Crystal & Space group & System & Functional & Remark & Result \\
\hline
1T-TaS2 contact to single-layer SnO & - & - & ML-r²SCAN+rVV10 & - & unrelaxed work of separation 0.24 J/m² \\
ZrOSe & P4/nmm, No. 129 & - & ML-DFT-HSE06 & without LO-TO splitting & top optical phonon 570 cm-1 \\
KMn2AlTe4 & P3121, No. 152 & temperature: 300 & ML-DFT-r2SCAN & - & mean lattice thermal conductivity with one isotope of each element at 300 K by the Boltzmann equation in r2SCAN 0.70 W/(m K) \\
Al & P63/mmc & dilute Au solute & ML-DFT-r2SCAN & - & heat of solution from its element -0.35 eV \\
AgMg2InSe4 & I-42m & (110) surface & ML-DFT-r2SCAN & - & surface energy 0.48 J/m2 \\
RbCr3Se3 & P63/m, No. 176 & - & ML-r²SCAN+rVV10 & - & bulk modulus 27.8 GPa \\
amorphous Ge–Si–Te–Se (11 at.% Ge, 12 at.% Si, 68 at.% Te and 9 at.% Se) & - & - & ML-r²SCAN+rVV10 & a learned potential made the glass & Young's modulus 17.8 GPa \\
CdIn2As2S & Cmc21, No. 36 & temperature: 300 & ML-DFT-r2SCAN & - & mean lattice thermal conductivity with one isotope of each element at 300 K by the Boltzmann equation in r2SCAN 10.0 W/(m K) \\
amorphous Si77B14Al9 oxynitride with 41% N & - & - & ML-r²SCAN+rVV10 & a learned potential made the glass & Young's modulus 131 GPa \\
amorphous Ti–Si–P–H (45 at.% Ti, 8 at.% Si, 30 at.% P and 17 at.% H) & - & - & ML-DFT-r2SCAN & a learned potential made the glass & formation energy -0.73 eV/atom \\
Cu4MnSe4 & I-42m & - & ML-r²SCAN+rVV10 & - & energy of formation -0.33 eV/atom \\
Be2SnGeP4 & Pmn21, No. 31 & Ga on the Ge site (Ga_Ge) & ML-DFT-HSE06 & further charges may be stable & transition level above valence band (+1/0) 0.01 eV \\
Ca4CuAl3 & R3m, No. 160 & - & ML-DFT-r2SCAN & - & phonon-limited resistivity at 300 K 43.4 μΩ cm \\
hexagonal Dy(10-10)/orthorhombic Ta3N5(110) & - & - & ML-r²SCAN+rVV10 & this method failed a lab check & work of separation 3.18 J/m² \\
PbZrO3/BiScO3 on BaTiO3(001) & - & - & an ML model of a dielectric-dependent hybrid + SOC & this method failed a lab check & electron barrier from the first layer into the second 0.32 eV \\
TiTe2 contact to single-layer ZrS3 & - & - & ML-r²SCAN+rVV10 & - & unrelaxed work of separation 0.28 J/m² \\
Sn17H14Sr4OS & P-1, No. 2 & - & ML-r²SCAN+rVV10 & - & hole mass 0.72 m_e \\
KBiSe2 & R-3m, No. 166 & - & ML-DFT-r2SCAN & - & mean electron mass 0.227 m_e \\
tetragonal Bi2O2Se(101)/orthorhombic Ag3PS4(010) & - & - & ML-r²SCAN+rVV10 & this method failed a lab check & work of separation 0.40 J/m² \\
NiBi2 on GaN(10-10) & - & - & ML-DFT-r2SCAN & - & interface energy 1.50 J/m² \\
amorphous zirconium tin hafnium oxide (Sn/(Zr+Sn+Hf) = 0.35, Hf/(Zr+Sn+Hf) = 0.21) & - & - & ML-r²SCAN+rVV10 & a learned potential made the glass & Young's modulus 135 GPa \\
MgCaZr2N4 & Imma, No. 74 & neutral vacant Ca site (Vac_Ca), Ca-rich & ML-DFT-r2SCAN & - & defect formation energy 6.09 eV \\
tetragonal CaHBr(001) grown on monoclinic As2Te3(001) & - & - & ML-r²SCAN+rVV10 with HSE06 band edges & - & valence offset (film less substrate) -2.45 eV \\
CrSiNiSn4Ir & P1, No. 1 & - & ML-DFT-r2SCAN & - & plasma frequency 2.41 eV \\